Properties predicted by machine learning.

ML-r2SCAN with HSE06 band edges run on CaAl4S7 (space group Pmn21), interstitial Cl, in the growth that favours it most (remark: further charges may be stable) finished: formation energy for EF in the middle of the band gap = 0.92 eV
ML-r2SCAN with HSE06 band edges run on Ag3Nb7O19 (space group #176), substitutional F impurity at the O site, in the growth that favours it most (remark: further charges may be stable) finished: formation energy for EF in the middle of the band gap = 0.04 eV
ML-r2SCAN+rVV10 with HSE06 band edges run on Mg3BSb3 (space group #176), substitutional vanadium impurity at the B site, in the growth that favours it most (remark: further charges may be stable) finished: formation energy for EF in the middle of the band gap = 1.44 eV
an ML model of the study of a defect (r2SCAN, against HSE06's band edges, with one trapped carrier's self-interaction removed) run on LiZr2Sn3TaO13 (space group #4), interstitial I (remark: further charges may be stable) finished: ΔEf of the defect at midgap under optimal growth conditions for its formation = 5.59 eV
an ML model of the study of a defect (r2SCAN, against HSE06's band edges) run on Cu2ZnSiTe3S (space group #8), substitutional P impurity at the Si site (remark: further charges may be stable) finished: ΔEf of the defect at midgap under optimal growth conditions for its formation = 1.90 eV
ML-r2SCAN+rVV10 with HSE06 band edges run on Ba2ZnP2 (space group #36), P vacancy, in the growth that favours it most (remark: further charges may be stable) finished: formation energy for EF in the middle of the band gap = 0.76 eV
ML-r2SCAN with HSE06 band edges run on RuPSe (space group #14), substitutional Cl impurity at the Se site, in the growth that favours it most (remark: further charges may be stable) finished: formation energy for EF in the middle of the band gap = 1.36 eV
ML-r2SCAN with HSE06 band edges run on Cd2ZnS3 (space group #36), S self-interstitial, in the growth that favours it most (remark: further charges may be stable) finished: formation energy for EF in the middle of the band gap = 1.62 eV